# Neural-network predictions for real and hypothetical materials

Task: estimate the ML-r²SCAN shifted to the HSE06 gap result for CsTaO2Cl2 in Pnma.
Answer: Δn (long-wavelength limit) 0.075

Q: What does ML-r²SCAN shifted to the HSE06 gap give for Sb2AlP in I-42d, tetragonal?
A: The Δn (long-wavelength limit) is 0.089.